According to ML-r2SCAN meta-GGA, CsTcH2F8 [P21] has an effective mass of holes of 42 mₑ.
According to ML-r2SCAN meta-GGA, OPSmZn [R-3m] has an effective mass of holes of 0.52 mₑ.
According to ML-r²SCAN+rVV10, Fe2Sn(OH)6·2H2O [P21/c] has an effective mass of holes of 29.1 mₑ.
At the ML-r²SCAN+rVV10 level, ordered ReBr0.5Cl3.5 [P63mc] shows an effective mass of holes of 13.7 mₑ.
According to ML-r2SCAN meta-GGA, B2Ca4O25S6 [P-3] has an effective mass of holes of 18.5 mₑ.
According to ML-r²SCAN+U, BiCoF5 [C2/c] has an effective mass of holes of 18.5 mₑ.
At the ML-r²SCAN+rVV10 level, CaCl6KPu [P-31c] shows an effective mass of holes of 48 mₑ.
According to ML-r²SCAN+rVV10, ZnSn2SiO5 [P1] has an effective mass of holes of 1.45 mₑ.
At the ML-r²SCAN+rVV10 level, CuP4N10H10Br2 [P-1] shows an effective mass of holes of 12.8 mₑ.
At the ML-r²SCAN+rVV10 level, Tl4Co2SO3 [Fmm2] shows an effective mass of holes of 2.03 mₑ.
At the ML-r²SCAN+U+rVV10 level, Cl8CsPb2Ti [P-1] shows an effective mass of holes of 8.4 mₑ.
According to ML-r2SCAN meta-GGA, CaZrO3 [P4mm] has an effective mass of holes of 1.59 mₑ.
According to ML-r2SCAN meta-GGA, F6Fr3Sc [P21/c] has an effective mass of holes of 15.6 mₑ.
At the ML-r2SCAN meta-GGA level, AuO6Sc3 [P-1] shows an effective mass of holes of 2.00 mₑ.
According to ML-r2SCAN meta-GGA, C2KN3 [P21/c] has an effective mass of holes of 16.5 mₑ.
According to ML-r²SCAN+U, Al2Cs3O12Rh [Cm] has an effective mass of holes of 10.9 mₑ.